formula; symmetry; method; predicted band gap [eV]
IrSnP; P21/c; ML-HSE06 hybrid DFT; 0.00
RaSc2(P2O7)2; P-1; ML-GW (G₀W₀@r2SCAN); 8.76
AgAu2TaSe4; P-42m; ML-HSE06 hybrid DFT; 1.58
RbPH2; #52; ML-HSE06 hybrid DFT; 3.08
Fe2As3O8; #38; ML-HSE06 hybrid DFT; 2.35
La2Hf4GePtN5; #11; ML-HSE06 hybrid DFT; 0.00
CaFe3S4; P-43m; ML-HSE06 hybrid DFT; 2.35
SnZrO3; #8; ML-GW (G₀W₀@r2SCAN); 3.53
MnV4O10; #87; ML-HSE06 hybrid DFT; 1.22
PbKTeI; R3m; ML-HSE06 hybrid DFT; 2.29
Cu2Be3Ge2Si3N10; #26; ML-HSE06 hybrid DFT; 1.96
Cs3Al3OSe4Te; #14; ML-DD-r2SCANH with spin-orbit coupling; 4.52